Estimated by a model fitted to DFT

When the nearest-neighbour configuration of Re on the Hf sublattice and the Sc-on-Hf substitution in baddeleyite-type HfO2 is calculated with ML-HSE06, the binding energy, neutral complex from neutral partners is 3.45 eV.

We ran ML-estimated HSE06 on the Mo-on-Si substitution directly beside Ti occupying one Si site in 4H-SiC and found that its binding energy of the +1 complex is 0.18 eV.